orthorhombic AsBePSi in No. 24, Li$_{Be}$, at the allowed chemical potentials that minimize its formation energy by ML-r2SCAN with HSE06 band edges (remark: further charges may be stable) -> defect formation enthalpy with the Fermi energy at midgap 1.0 eV
tetragonal MgP$_4$Si$_2$Zn in No. 82, H$_{i}$ by an ML model of the study of a defect (r2SCAN, against HSE06's band edges) (remark: further charges may be stable) -> defect formation energy at mid-gap under the most favorable growth conditions 1.4 eV
monoclinic O$_4$PRbZn in No. 4, O$_{i}$ by an ML model of the study of a defect (r2SCAN, against HSE06's band edges) (remark: further charges may be stable) -> defect formation energy at mid-gap under the most favorable growth conditions 2.8 eV
orthorhombic Sc$_2$Se$_4$Sn in No. 62, H$_{i}$ by an ML model of the study of a defect (r2SCAN+rVV10, against HSE06's band edges) (remark: further charges may be stable) -> defect formation energy at mid-gap under the most favorable growth conditions 1.5 eV
CaAl2As2 in R-3m, interstitial As, in the growth that favours it most by ML-r2SCAN+rVV10 with HSE06 band edges (remark: further charges may be stable) -> defect formation enthalpy with the Fermi energy at midgap 2.3 eV
monoclinic O$_4$SiSr$_2$ in No. 14, Cr$_{Si}$, at the allowed chemical potentials that minimize its formation energy by ML-r2SCAN with HSE06 band edges (remark: further charges may be stable) -> defect formation enthalpy with the Fermi energy at midgap 0.2 eV
monoclinic MgMo$_2$O$_7$ in No. 14, H$_{i}$ by an ML model of the study of a defect (r2SCAN, against HSE06's band edges) (remark: further charges may be stable) -> defect formation energy at mid-gap under the most favorable growth conditions 0.3 eV
cubic HfS$_2$ in No. 227, Eu$_{Hf}$, at the allowed chemical potentials that minimize its formation energy by ML-r2SCAN with HSE06 band edges (remark: further charges may be stable) -> defect formation enthalpy with the Fermi energy at midgap 1.6 eV
Cu2HgSiTe2Se2 in C2, interstitial Ni by an ML model of the study of a defect (r2SCAN+rVV10, against HSE06's band edges) (remark: further charges may be stable) -> defect formation energy at mid-gap under the most favorable growth conditions 1.7 eV
CdZnSe2 in P-4m2, interstitial Cd, in the growth that favours it most by ML-r2SCAN+rVV10 with HSE06 band edges (remark: further charges may be stable) -> defect formation enthalpy with the Fermi energy at midgap 1.3 eV
SrZn2O3 in Immm, Li on Zn's site, in the growth that favours it most by ML-r2SCAN with HSE06 band edges (remark: further charges may be stable) -> defect formation enthalpy with the Fermi energy at midgap -0.3 eV
Na2Ta4O11 in R-3c, Mg on Na's site, in the growth that favours it most by ML-r2SCAN with HSE06 band edges (remark: further charges may be stable) -> defect formation enthalpy with the Fermi energy at midgap -0.6 eV
Li3TaO4 in I-43m, Ta on Li's site, in the growth that favours it most by ML-r2SCAN with HSE06 band edges (remark: further charges may be stable) -> defect formation enthalpy with the Fermi energy at midgap -1.4 eV
Cu2BeSnS4 in Pmn21, Be vacancy, in the growth that favours it most by ML-r2SCAN with HSE06 band edges (remark: further charges may be stable) -> defect formation enthalpy with the Fermi energy at midgap 1.2 eV
ZnHf2O5 in Cmc21, interstitial H by an ML model of the study of a defect (r2SCAN, against HSE06's band edges, with one trapped carrier's self-interaction removed) (remark: further charges may be stable) -> defect formation energy at mid-gap under the most favorable growth conditions 0.5 eV
MgZnS2 in F-43m, F on S's site by an ML model of the study of a defect (r2SCAN, against HSE06's band edges, with one trapped carrier's self-interaction removed) (remark: further charges may be stable) -> defect formation energy at mid-gap under the most favorable growth conditions 0.9 eV